AuRe2N4 (gold rhenium nitride) (I-42m)
functional: ML-r²SCAN
estimated band gap: 0.00 eV

Cu2HfTe2Se (C2/m), Hf-site Nb (NbHf)
functional: ML-HSE06
remark: further charges may be stable
transition level above valence band (+1/0): 0.14 eV

(010)-oriented MgAlGeN3 surface (Cc)
functional: ML-r²SCAN
surface energy: 2.04 J/m2

ML GaSe on a Ta2Se electrode
functional: ML-r²SCAN+rVV10
unrelaxed work of separation: 0.28 J/m²

intermetallic Mn3PdZn4 (P4/mmm)
functional: ML-r²SCAN
plasma frequency: 4.71 eV

a-Zr0.91Al0.09O1.3N0.43
functional: ML-r²SCAN+rVV10
remark: a learned potential made the glass
formation energy: -3.09 eV/atom

Co3B (cobalt boride) (R-3c)
functional: ML-PBEsol
shear modulus: 89 GPa

(0001)-oriented GaFe6Si2Ge6 surface (P-3m1)
functional: ML-RPBE
adsorption energy of Cl by RPBE: -0.48 eV

ML GaTe on a VS2 electrode
functional: ML-r²SCAN+rVV10
unrelaxed work of separation: 0.27 J/m²

(312)-oriented In9GaSb2As8 surface (P-4)
functional: ML-r²SCAN+rVV10
surface energy: 0.72 J/m2

La2Pr5Lu3O15 (lanthanum praseodymium lutetium oxide) (Cm)
functional: ML-r²SCAN+U
bulk modulus: 140 GPa

AgInTe2 (001) with a BaO (100) overlayer
functional: ML-r²SCAN+rVV10
remark: this method failed a lab check
work of separation: 0.49 J/m²

Gd3Sc5O12 (Ia-3d)
functional: ML-HSE06
electronic permittivity: 3.81

Tl (0001)–Nb2O5 (111) interface
functional: ML-r²SCAN+rVV10
remark: this method failed a lab check
work of separation: 0.50 J/m²

Ca3BiP (P4/mbm)
functional: ML-r²SCAN
electronic permittivity by r2SCAN: 10.0

Zn6Cd3TeSe8 (P3), Zn-site Co (CoZn), growth conditions giving the lowest defect formation energy
functional: ML-r²SCAN with HSE06 band edges
remark: further charges may be stable
formation energy with Fermi level in mid gap: 0.13 eV

La3BeScS7 (lanthanum beryllium scandium sulfide) (P63), S-site vacancy (VS), growth conditions giving the lowest defect formation energy
functional: ML-r²SCAN with HSE06 band edges
remark: further charges may be stable
formation energy with Fermi level in mid gap: 0.04 eV

CuZn (110)–WO3 (001) interface
functional: ML-r²SCAN+rVV10
remark: this method failed a lab check
work of separation: 0.74 J/m²

amorphous Al0.8Ho0.2O1.5 on 4H-SiC
functional: ML-r²SCAN with hybrid band edges
remark: a learned potential made the glass; this method failed a lab check; 4f levels left out
electron barrier: 0.90 eV

P21/c SrBiO3(011) on Cmcm InVO4(011)
functional: ML-r²SCAN+rVV10
remark: this method failed a lab check
work of separation: 1.17 J/m²

Ba5ZnO6 (barium zinc oxide) (C2/m), Cl at an interstitial site (Cl(i))
functional: an ML model of the study of a defect (r²SCAN, against HSE06's band edges)
remark: further charges may be stable
defect's formation energy in mid-gap, under the growth that favours it: 2.14 eV

Pr3Y2Ga18Ru3 (Cmmm)
functional: ML-r²SCAN
shear modulus: 57 GPa

a-Si0.95La0.05O1.36N0.41
functional: ML-r²SCAN
remark: a learned potential made the glass
estimated gap with tail states: 3.53 eV

ML BiOBr on a Pb (111) electrode
functional: ML-r²SCAN+rVV10
unrelaxed work of separation: 0.31 J/m²

intermetallic BaYZr (P21/m)
functional: ML-r²SCAN+rVV10
estimated band gap: 0.00 eV

Tm2Pt3CuSi4 (thulium platinum copper silicide) (P-4m2), (112)-oriented surface
functional: ML-r²SCAN
work function: 4.34 eV

a-Se81Sb8Ga6Ge5
functional: ML-r²SCAN+D3
remark: a learned potential made the glass
formation energy: -0.09 eV/atom

Ag2In2SeS3 (C2)
functional: ML-r²SCAN+rVV10
remark: without LO-TO splitting
highest zone-center phonon frequency: 323 cm-1

Ca2Sn3O8 (R-3m)
functional: ML-r²SCAN
bulk modulus: 119 GPa

K (110)–MgCO3 (10−14) interface
functional: ML-r²SCAN+rVV10
remark: this method failed a lab check
work of separation: 0.27 J/m²

ScTaC2 (scandium tantalum carbide) (R-3m), (10-14)-oriented surface
functional: an ML model of the study of adsorption in HSE06+D4 (starting from r²SCAN's structures)
adsorption energy of H by HSE06+D4: -0.89 eV

(104)-oriented Tl2Cd2BrCl5 surface (Pmc21)
functional: ML-r²SCAN+rVV10
surface energy: 0.33 J/m2